Within ML-HSE06 hybrid DFT, the (31$\bar{1}$) surface plane of Zr$_2$Pt$_3$O$_8$ in C2/m (from the bulk band edges) is found to have an ionization potential of 5.86 eV.
Within ML-r2SCANh, CaZnB2O5 in C2/c is found to have a high-frequency dielectric constant of 2.86.
Within ML-r2SCAN meta-GGA, Y$_5$Ga$_4$Ir$_2$Rh$_4$ in Imm2 is found to have a ħω_p of 2.95 eV.
Within ML-r2SCAN meta-GGA, amorphous Zr–La–O–N (24.8 at.% Zr, 13.3 at.% La, 46.4 at.% O and 15.5 at.% N) (remark: a learned potential made the glass) is found to have an ε(0) of 26.6.
Within ML-r2SCAN+rVV10, amorphous Zr–Al–La–O–N (17.6 at.% Zr, 16.3 at.% Al, 9 at.% La, 25.1 at.% O and 32 at.% N) (remark: a learned potential made the glass) is found to have a Young modulus of 129 GPa.
SrSc$_2$SiO$_6$ in P2$_1$/c (at T = 300 K) was studied in ML-r2SCAN meta-GGA, where its lattice thermal conductivity κ$_l$ in the absence of isotopic disorder equals 3.4 W/mK.
Within ML-r2SCAN+rVV10, RhPtBi$_4$ in P2$_1$/c is found to have a modulus of rigidity of 38.3 GPa.
Within ML-r2SCAN+rVV10, the interface between titanium (0001) and ζ-Fe2N-type ditungsten carbide (111) (remark: this method failed a lab check) is found to have a W$_{sep}$ of 4.93 J/m^2.
The (31$\bar{1}$) surface plane of Hf$_3$CoSi$_3$ in C2/m was studied in ML-RPBE, where its E$_{ads}$(H) from RPBE equals -0.82 eV.
Within ML-r2SCAN+rVV10 with HSE06 band edges, a film of cubic boron phosphide (110) on titanium dioxide (112) [I4$_1$/amd] is found to have a valence band discontinuity ΔE$_v$ (positive if higher in BP) of 2.76 eV.
Within ML-r2SCAN+U, Ni2As2O7 in C2/m is found to have a formation enthalpy of -1.37 eV atom⁻¹.
N on the C site (N$_\text{C}$) in C$_{10}$H$_{16}$Cl$_2$Si$_2$ in P2$_1$/c was studied in ML-r2SCAN+rVV10 with HSE06 band edges (remark: further charges may be stable), where its donor level (0/+) above E$_v$ equals 1.07 eV.
I on the O site (I$_\text{O}$) in LiNbO$_3$ in R3c was studied in ML-HSE06 hybrid DFT (remark: further charges may be stable), where its donor level (0/+) above E$_v$ equals 4.30 eV.
The (1-10) surface of BaSn2F6 in P-1 (from the bulk band edges) was studied in ML-r2SCAN+rVV10, where its ionization potential equals 6.03 eV.
Within ML-r2SCAN meta-GGA, Mn$_6$SnPo$_4$ in I4/mmm is found to have a static dielectric constant of 19.2.
Within ML-r2SCAN meta-GGA, amorphous Ba–Si–B–La–O (18.2 at.% Ba, 11.6 at.% Si, 7 at.% B, 4.5 at.% La and 58.7 at.% O) (remark: a learned potential made the glass) is found to have an ε(0) of 12.0.
Within ML-r2SCAN+rVV10, ThTiTe$_4$ in P2/m is found to have a modulus of rigidity of 14.4 GPa.
Within an ML model of a dielectric-dependent hybrid+SOC, a potassium niobate/Ba$_{0.5}$Pb$_{0.5}$Zr$_{0.75}$Ti$_{0.25}$O$_3$ heterostructure, (001) orientation, at the in-plane lattice constant of PbSnO$_3$ (remark: this method failed a lab check) is found to have a valence band discontinuity ΔE$_v$ (positive if higher in KNbO$_3$) of -0.33 eV.
A neutral Se vacancy in AgCd2LaSe4 in I-42m (Se-rich) was studied in ML-r2SCAN+rVV10, where its E$_{form}$ equals 2.66 eV.
Within ML-HSE06 hybrid DFT, GdMg₂MnH₈ in P3̄m1 is found to have an estimated E$_{gap}$ of 2.03 eV.
a film of orthorhombic zinc germanium nitride (010) on hexagonal iron monostannide (10$\bar{1}$0), lattice match 2 was studied in ML-r2SCAN+rVV10 (remark: this method failed a lab check), where its W$_{sep}$ equals 1.88 J/m^2.
Ra7Ag(BO3)6 in P-1 was studied in ML-r2SCAN meta-GGA, where its estimated E$_{gap}$ equals 0.40 eV.
Within ML-r2SCAN meta-GGA, Cr3Mn on amorphous HfO2 (remark: a learned potential made the glass) is found to have an unrelaxed work of adhesion of 3.08 J/m^2.
ordered Cd$_{0.125}$Zn$_{1.875}$SiO$_4$ in P1 was studied in ML-r2SCAN meta-GGA, where its conduction-band effective mass equals 0.41 mₑ.
Within ML-r2SCAN meta-GGA, ordered Zr$_{0.75}$Ti$_{0.25}$O$_2$ in I$\bar{4}$2m is found to have a static dielectric constant of 40.8.
Within ML-r2SCAN+rVV10, amorphous Te–Ta–Bi–Nb–O (14.3 at.% Te, 9.2 at.% Ta, 4.1 at.% Bi, 4.1 at.% Nb and 68.2 at.% O) (remark: a learned potential made the glass) is found to have a Young modulus of 60 GPa.
N on the S site (N$_\text{S}$) in ordered Mg$_{0.25}$Hg$_{0.25}$Zn$_{0.5}$S in I$\bar{4}$2m (growth conditions giving the lowest defect formation energy) was studied in ML-r2SCAN with HSE06 band edges (remark: further charges may be stable), where its defect formation energy E^f for a mid-gap Fermi level equals 3.38 eV.
Within ML-r2SCAN with HSE06 band edges, YAu deposited on gallium nitride (0001) (remark: this method failed a lab check) is found to have an n-type SBH of 1.12 eV.
The (201) surface of Sc2HfTe4 in C2/m was studied in ML-r2SCAN meta-GGA, where its vacuum work function equals 4.08 eV.
Within ML-r2SCAN+rVV10 with HSE06 band edges, a film of fluorite calcium fluoride (111) on cubic barium telluride (100) is found to have a valence band discontinuity ΔE$_v$ (positive if higher in CaF$_2$) of -5.29 eV.
Co vacancy in C17H19Co in P21 (in the growth that favours it most) was studied in ML-r2SCAN with HSE06 band edges (remark: further charges may be stable), where its defect formation energy E^f for a mid-gap Fermi level equals 2.20 eV.
Within ML-r2SCAN meta-GGA, a crystalline W$_3$Zn/zirconia stack, interfacial oxygen 2 nm⁻² (remark: a learned potential made the glass) is found to have an unrelaxed work of adhesion of 3.28 J/m^2.